Neural-network predictions for real and hypothetical materials (not calculations).

At the ML-r²SCAN on a learned potential's paths level, Y migration by the vacancy mechanism in Y2IrAgC in P4/mmm (path: the easiest) shows a migration energy of 1.44 eV.
According to ML-DFT-r2SCAN, the CuNb (1 1 1) surface in Pmmn has a specific surface energy of 2.16 J/m2.
At the ML-DFT-r2SCAN level, the (10-2) surface of ScTi2O6 in P21/c shows a specific surface energy of 0.73 J/m2.
At the ML-RPBE level, the FeRh6Zn (1 0 1) surface in P4/mmm shows an energy of sulfur adsorption with the revised Perdew–Burke–Ernzerhof (RPBE) functional of -1.99 eV.
At the ML-HSE06 on a learned potential's paths level, oxygen vacancy diffusion in C26H31N3O6 in P1 (ion charge: -2, path: the easiest) shows a migration energy of 1.05 eV.
According to ML-r²SCAN+rVV10, CuRbSSe3Tm2 in P21/c has a valence-band hole effective mass of 0.86 m₀.
At the ML-r²SCAN+rVV10 level, CuHf6Mo2N9Ni4 in P-3m1 shows a modulus of rigidity of 119 GPa.
According to ML-r²SCAN+rVV10, GaI6Rb2Y in Cmcm has an enthalpy of formation of -1.41 eV/atom.
At the ML-DFT-r2SCAN level, C3MoZr3 in Cmcm shows an electrical resistivity at 300 K of 39.3 μΩ-cm.
According to ML-DFT-r2SCAN, Ag2NiZr9 in P4/mmm has an incompressibility of 107 GPa.
At the ML-HSE06 with spin–orbit coupling level, In0.875Ga0.125As/In0.5Ga0.5P on GaSb(001) (remark: this method failed a lab check) shows a CBO (In0.5Ga0.5P − In0.875Ga0.125As) of 0.51 eV.
At the ML-DFT-r2SCAN level, Ni10ScZr in Amm2 shows an electrical resistivity at 300 K of 18.3 μΩ-cm.
According to ML-r²SCAN with HSE06's shift, amorphous Bi0.73Mg0.27Ox (remark: a learned potential made the glass; this method failed a lab check) has an estimated optical gap E_opt from Tauc extrapolation of 3.07 eV.
At the ML-DFT-r2SCAN level, the As2B12Mg (1 0 0) surface in Pnma (from the bulk band edges) shows an ionization potential (IP) of 5.49 eV.
At the ML-DFT-r2SCAN level, the (001) surface of Fe5B12N12Se5 in C2/m shows an ionization potential (IP) of 4.66 eV.
According to ML-DFT-r2SCAN, Cr3In2IrO18RbSr3 in R-3c has a valence-band hole effective mass of 12.7 m₀.
According to ML-r²SCAN+rVV10, TaC(110) with a Ni(001) overlayer (remark: this method failed a lab check) has a W_sep of 4.75 J/m2.
According to ML-r²SCAN+rVV10, amorphous Ge–Se (55 at.% Ge and 45 at.% Se) (remark: a learned potential made the glass) has a volumetric mass density of 4.83 g/cm³.
According to ML-r²SCAN+U, the ordered Ba0.5Ca0.5O2 (2 1 1) surface in P21/c has an ionization potential (IP) of 4.16 eV.
According to ML-r²SCAN+rVV10 with HSE06 band edges, Pm-3m RbAu(110) on Pmn21 Cu2MgSiS4(110) has a VBO (RbAu − Cu2MgSiS4) of 1.22 eV.
According to ML-DFT-r2SCAN, B solute in Ru at 800 K has a free energy of solute segregation to grain boundaries of -1.60 eV.
At the ML-r²SCAN+rVV10 level, AgLiSiTe3 in P4mm shows a valence-band hole effective mass of 0.54 m₀.
At the ML-DFT-HSE06 level, the MnTe2Zn (1 0 1) surface in P-4m2 (from the bulk band edges) shows an ionization potential (IP) of 6.04 eV.
According to ML-r²SCAN+rVV10, CuO5Sr2Ti in I-42m has a modulus of rigidity of 68 GPa.
According to ML-r²SCAN+rVV10, As2CsRbS2Se8 in P-1 has a valence-band hole effective mass of 2.22 m₀.
At the ML-DFT-r2SCAN level, Ca3InO8Ru2 in P-4m2 shows a conduction-band effective mass of 4.0 m₀.
At the ML-r²SCAN+rVV10 with HSE06 band edges level, Pm-3m BaNbO3(100) on Pa-3 PtP2(100) (remark: this method failed a lab check) shows an electron barrier height of 1.03 eV.
At the ML-DFT-r2SCAN level, NbRh6Sn in P4/mmm shows an estimated energy gap of 0.00 eV.
At the ML-DFT-r2SCAN level, GeK12O10Pb3 in Cmcm shows an incompressibility of 28.9 GPa.
According to ML-r²SCAN+rVV10 with HSE06 band edges, RuP2(101) grown on KHgF3(100) has a VBO (RuP2 − KHgF3) of 1.44 eV.
According to an ML model of a dielectric-dependent hybrid with spin–orbit coupling, the β-Al1.5In0.5O3/β-Al0.75Ga1.25O3 heterojunction (substrate: β-In0.25Ga1.75O3(−201)) (remark: this method failed a lab check) has a CBO (β-Al0.75Ga1.25O3 − β-Al1.5In0.5O3) of -0.49 eV.
According to ML-r²SCAN+U, the (10-1) surface of BaSb2O4 in C2/c has an ionization potential (IP) of 5.39 eV.